Task: estimate the ML-r²SCAN with HSE06 band edges result for the interface between W and α-Ga2O3(0001) (remark: this method failed a lab check).
Answer: Schottky barrier height for holes 4.23 eV

Task: estimate the ML-r²SCAN with HSE06 band edges result for the interface between Nb3Pt and AlGaN2(000-1) (remark: this method failed a lab check).
Answer: Schottky barrier height for holes 2.57 eV

Q: What does ML-r²SCAN with HSE06 band edges give for the interface between CuGa2 and In2AsP(001) (remark: this method failed a lab check)?
A: The Schottky barrier height for holes is 0.75 eV.

Task: estimate the ML-r²SCAN with HSE06 band edges result for the interface between YPb3 and Si(100), with segregated Se (remark: this method failed a lab check).
Answer: Schottky barrier height for holes 0.97 eV

Task: estimate the ML-r²SCAN with HSE06 band edges result for LaS on Cd2SeTe(001) (remark: this method failed a lab check).
Answer: Schottky barrier height for holes 1.23 eV

Task: estimate the ML-r²SCAN with HSE06 band edges result for the interface between NbO and InP(110) (remark: this method failed a lab check).
Answer: Schottky barrier height for holes 0.97 eV

Q: What does ML-r²SCAN with HSE06 band edges give for the interface between MgEr and InP(100) (remark: this method failed a lab check; 4f levels left out)?
A: The Schottky barrier height for holes is 1.29 eV.

Task: estimate the ML-r²SCAN with HSE06 band edges result for the interface between TiOs and Si(110) (remark: this method failed a lab check).
Answer: Schottky barrier height for holes 0.73 eV

Q: What does ML-r²SCAN with HSE06 band edges give for the interface between Ti2Pd3 and β-Ga2O3(100) (remark: this method failed a lab check)?
A: The Schottky barrier height for holes is 3.95 eV.

Q: What does ML-r²SCAN with HSE06 band edges give for the interface between Ni3Si and diamond(100) (remark: this method failed a lab check)?
A: The Schottky barrier height for holes is 0.81 eV.

Q: What does ML-r²SCAN with HSE06 band edges give for the interface between LuSi and ZnTe(110) (remark: this method failed a lab check)?
A: The Schottky barrier height for holes is 1.09 eV.

Q: What does ML-r²SCAN with HSE06 band edges give for ScNi2 on Ga2AsP(110) (remark: this method failed a lab check)?
A: The Schottky barrier height for holes is 0.93 eV.

Q: What does ML-r²SCAN with HSE06 band edges give for the interface between OsO2 and InGaP2(001) (remark: this method failed a lab check)?
A: The Schottky barrier height for holes is 0.83 eV.

Task: estimate the ML-r²SCAN with HSE06 band edges result for the interface between TiC and AlN(000-1) (remark: this method failed a lab check).
Answer: Schottky barrier height for holes 4.31 eV

Task: estimate the ML-r²SCAN with HSE06 band edges result for the interface between Ta2Ni and GaN(10-10) (remark: this method failed a lab check).
Answer: Schottky barrier height for holes 2.44 eV

Task: estimate the ML-r²SCAN with HSE06 band edges result for SnP3 on AlGaN2(000-1) (remark: this method failed a lab check).
Answer: Schottky barrier height for holes 2.75 eV

Q: What does ML-r²SCAN with HSE06 band edges give for the interface between TaSi2 and AlGaN2(10-10) (remark: this method failed a lab check)?
A: The Schottky barrier height for holes is 2.79 eV.

Task: estimate the ML-r²SCAN with HSE06 band edges result for NbCrN on SiGe(110) (remark: this method failed a lab check).
Answer: Schottky barrier height for holes 0.35 eV

Q: What does ML-r²SCAN with HSE06 band edges give for PdPb2 on GaSb(001) (remark: this method failed a lab check)?
A: The Schottky barrier height for holes is 0.13 eV.

Task: estimate the ML-r²SCAN with HSE06 band edges result for the interface between Dy and 4H-SiC(0001) (remark: this method failed a lab check; 4f levels left out).
Answer: Schottky barrier height for holes 1.95 eV

Task: estimate the ML-r²SCAN with HSE06 band edges result for PdCu on GaAs(001) (remark: this method failed a lab check).
Answer: Schottky barrier height for holes 0.54 eV

Q: What does ML-r²SCAN with HSE06 band edges give for the interface between Ag3Sn and Ge(110) (remark: this method failed a lab check)?
A: The Schottky barrier height for holes is -0.01 eV.

Task: estimate the ML-r²SCAN with HSE06 band edges result for the interface between HfRh3 and ZnS(001) (remark: this method failed a lab check).
Answer: Schottky barrier height for holes 2.26 eV

Q: What does ML-r²SCAN with HSE06 band edges give for the interface between Nb6C5 and AlAs(110) (remark: this method failed a lab check)?
A: The Schottky barrier height for holes is 1.40 eV.